These calculated values have been blurred a little, so none is exact

At the approximate r2SCAN level, Hf_Ga–V_Ga pair carrying total charge -2 in GaN [P63mc] (wurtzite) shows an energy barrier for diffusion (excluding formation) (within the (0 0 1) plane) of 2.35 eV.
At the approximate HSE06 level, F on O's site next to Ti on Hf's site in HfSiO4 [I41/amd] shows a binding energy of the complex formed via F_O(+1) + Ti_Hf(0) → F_O–Ti_Hf(+1) of 0.48 eV.
According to approximate r2SCAN, interstitial Mn atoms with charge +3 in rhombohedral YOF (unpaired electrons: 4) (remark: r2SCAN's barrier changed by +0.32 eV from the smaller supercell to the larger, so it may not be converged in the cell's size; In r2SCAN a form with the displaced host atom further from the guest, or the host further rearranged, lies up to 0.4 eV below the lowest compact form; In r2SCAN the search met a form with two or more host atoms on other elements' sites, 2.9 eV under the path's top; The r2SCAN search in 96 sites also met a path whose top is at only about 2.0 eV; The lowest form's or the saddle's largest moves, in the smaller cell and then in HSE06, add up to over 0.8 Å, so HSE06's value is less sure) has a long-range migration barrier (within the (0 0 1) plane) of 2.57 eV.
According to approximate r2SCAN, the 0 state of Co_int in rhombohedral LaAlO3 (unpaired electrons: 1) has a migration barrier (in all three dimensions) of 1.59 eV.